Estimates for ideal, clean interfaces

[surrogate r2SCAN+rVV10] fcc Pb (100) on bcc Na (110): ideal work of separation (W_sep) = 0.91 J/m^2
[surrogate r2SCAN+rVV10] cubic MgPd (111) on rhombohedral PdCoO2 (0001): ideal work of separation (W_sep) = 3.77 J/m^2
[surrogate r2SCAN+rVV10] trigonal PtSe2 (0001) on cubic FeNi3 (111): ideal work of separation (W_sep) = 1.84 J/m^2
[surrogate r2SCAN+rVV10] trigonal Sb2Te (0001) on vacancy-ordered double perovskite Cs2ZrCl6 (100) (remark: this method failed a lab check: work of separation): ideal work of separation (W_sep) = 0.12 J/m^2
[surrogate r2SCAN+rVV10] tetragonal NbP (001) on skutterudite IrAs3 (110) (remark: this method failed a lab check: work of separation): ideal work of separation (W_sep) = 3.4 J/m^2
[surrogate r2SCAN+rVV10] P63/mmc Zr(0001) on Pca21 CoAsS(120) (remark: this method failed a lab check: work of separation): ideal work of separation (W_sep) = 3.85 J/m^2
[surrogate r2SCAN+rVV10] α-Pt2Si (101) on cubic C (110) (remark: this method failed a lab check: work of separation): ideal work of separation (W_sep) = 3.55 J/m^2
[surrogate r2SCAN+rVV10] Ag (001) on a WSi2 (110) (molybdenum disilicide structure) substrate (remark: this method has passed no lab check, and failed one on pairs that react): separation work = 2.28 J/m^2
[surrogate r2SCAN+rVV10] orthorhombic Cu3Ge (001) on cubic GaP (100) (remark: this method failed a lab check: work of separation): ideal work of separation (W_sep) = 1.56 J/m^2
[surrogate r2SCAN+rVV10] I-42m Cu2CdGeTe4(001) on R-3m RbSmO2(0001): ideal work of separation (W_sep) = 0.41 J/m^2
[surrogate r2SCAN+rVV10] rhombohedral BaTiF6 (10-10) on orthorhombic BaI2 (100): ideal work of separation (W_sep) = 0.35 J/m^2
[surrogate r2SCAN+rVV10] cubic TiC (100) on CsCl-type SmRh (110): ideal work of separation (W_sep) = 2.54 J/m^2
[surrogate r2SCAN+rVV10] tetragonal Zr2Ni (110) on B2 YAg (110): ideal work of separation (W_sep) = 2.52 J/m^2
[surrogate r2SCAN+rVV10] monoclinic MoO2 (100) on B2 HoRh (110): ideal work of separation (W_sep) = 2.45 J/m^2
[surrogate r2SCAN+rVV10] hexagonal NbSi2 (10-10) on cubic TlBr (110) (remark: this method failed a lab check: work of separation): ideal work of separation (W_sep) = 1.21 J/m^2
[surrogate r2SCAN+rVV10] tetragonal TiAl (001) on hexagonal BeO (11-20) (remark: this method failed a lab check: work of separation): ideal work of separation (W_sep) = 1.43 J/m^2
[surrogate r2SCAN+rVV10] cubic YbHg (110) on hexagonal WB2 (10-12): ideal work of separation (W_sep) = 2.46 J/m^2
[surrogate r2SCAN+rVV10] Li (110) on a SiC (110) (zinc blende structure) substrate (remark: this method failed its lab check): separation work = 2.27 J/m^2
[surrogate r2SCAN+rVV10] R-3m CuAlO2(01-12) on Pnma SrSnO3(010): ideal work of separation (W_sep) = 2 J/m^2
[surrogate r2SCAN+rVV10] β-Mn-type Mo3Al2C (110) on orthorhombic RuB2 (110): ideal work of separation (W_sep) = 4.12 J/m^2
[surrogate r2SCAN+rVV10] cubic SrPd2 (100) on hexagonal Hf (0001): ideal work of separation (W_sep) = 3.4 J/m^2
[surrogate r2SCAN+rVV10] fcc Cu (110) on trigonal Mg3Nb6O11 (01-12) (remark: this method failed a lab check: work of separation): ideal work of separation (W_sep) = 1.72 J/m^2
[surrogate r2SCAN+rVV10] bcc Na (110) on monoclinic AlGa3N4 (010) [wurtzite (11-20)] (remark: this method failed a lab check: work of separation): ideal work of separation (W_sep) = 0.96 J/m^2
[surrogate r2SCAN+rVV10] hexagonal Pd2Si (11-21) on cubic ScNiBi (110) (remark: this method failed a lab check: work of separation): ideal work of separation (W_sep) = 2.2 J/m^2
[surrogate r2SCAN+rVV10] P63/mmc V2GaC(0001) on F-43m GaAs(111)B (remark: this method failed a lab check: work of separation): ideal work of separation (W_sep) = 3.43 J/m^2
[surrogate r2SCAN+rVV10] tetragonal Si3Ge (110) [diamond structure (100)] on tetragonal SnO (001): ideal work of separation (W_sep) = 0.96 J/m^2
[surrogate r2SCAN+rVV10] orthorhombic TlI (001) on orthorhombic AlInN2 (110) [wurtzite (10-10)]: ideal work of separation (W_sep) = 0.86 J/m^2
[surrogate r2SCAN+rVV10] cubic Ni3Ge (110) on cubic AlAs (110) (remark: this method failed a lab check: work of separation): ideal work of separation (W_sep) = 2.82 J/m^2
[surrogate r2SCAN+rVV10] hexagonal Pt2Si3 (10-10) on orthorhombic PbZrO3 (100) (remark: this method failed a lab check: work of separation): ideal work of separation (W_sep) = 1.21 J/m^2
[surrogate r2SCAN+rVV10] cubic NdB6 (111) on hexagonal MoC (10-10): ideal work of separation (W_sep) = 3.07 J/m^2
[surrogate r2SCAN+rVV10] rhombohedral Bi (0001) on C15 YPt2 (111): ideal work of separation (W_sep) = 1.82 J/m^2
[surrogate r2SCAN+rVV10] P63/mmc Cd(0001) on P63/mcm Sc5Si3(0001): ideal work of separation (W_sep) = 2 J/m^2